Compound & Space group & Functional & Free-carrier plasma frequency [eV] \\
\hline
Rh$_3$CoSc$_2$ & P6$_3$/mmc, hexagonal & ML-r²SCAN & 3.0 \\
Pd$_2$TiTaZr$_2$ & Immm, orthorhombic & ML-r²SCAN & 3.6 \\